| formula | theory | remark | mass density [g cm⁻³] |
|---|---|---|---|
| amorphous Si18As65Ag17 | ML-r2SCAN+rVV10 | a learned potential made the glass | 5.46 |
| amorphous Ga$_{38}$Sn$_{13}$Se$_{49}$ | ML-r2SCAN+rVV10 | a learned potential made the glass | 5.11 |